# Surrogate-model predictions for materials that may not exist

## amorphous S3Sb79Se18
ML-r2SCAN+rVV10 results
remark: a learned potential made the glass
Young's modulus: 28.3 GPa